Estimates, from a fitted model

For each compound: ML-estimated bandgap [eV]; ML-estimated bulk modulus [GPa]; ML-estimated tensile modulus [GPa]
WAgO4: 2.02 90 88
Ag2In1.88Ga0.12GeSe6: 1.57 36 41.3
Sr3ZnSN2: 1.69 64 86
RuTe1.6Ta0.4: 0.58 50 76
InAg2BiO4: 2.12 100 73
Rb0.97K0.03F: 10.05 28 33.5
Ag2ZnSiTe4: 1.60 43 45.8
Ga0.1Mn0.9Al2O4: 5.12 200 232
RbBiC4O4N4: 3.68 26 36.1
NaSn(PS3)2: 2.45 23 30.7
Yb4CrSbS9: 1.22 64 80
Te0.33Se0.67: 1.19 19 36.8
Mn0.5Ni0.5Br2: 3.14 19 27.8
K2Sb8O3: 1.20 27 32.6
K3Cr2SbSe11: 1.26 19 24.7
Si0.99Ge0.01O2: 8.63 40 91
FeSi0.15As2Ge0.85: 0.44 90 128
VAg0.05Tl0.95Se2: 0.45 45 54
Cs3PW3S13: 2.07 16 20.7
K2SnAs2: 1.18 20 25.3
Cs0.98Rb0.02TmS2: 3.78 47 71
Er(CrS2)3: 0.83 80 115
Fe2S2.25Se0.75O12: 2.51 53 84
Li6EuIn2RhO9: 2.35 110 145
RhSb0.8In0.2As: 0.56 130 165
Cu6PSe5Cl: 1.71 64 57
SrLaAgSe2S: 2.31 52 71
Ba3Br2O2 [Pnma]: 4.56 39 46.0
O8PbW2: 2.75 68 80
CuScAs2S6: 1.46 35 47.8
Sr0.44Eu1.56GeSe4: 1.76 40 50.0
Ir0.9Co0.1Sb2: 0.57 140 187